Estimates, from a fitted model

At room temperature the ML-estimated thermal conductivity of Ge3Pb5S8 is approximately 0.58 W/mK.

At room temperature the ML-estimated thermal conductivity of NiO2 is approximately 67 W/mK.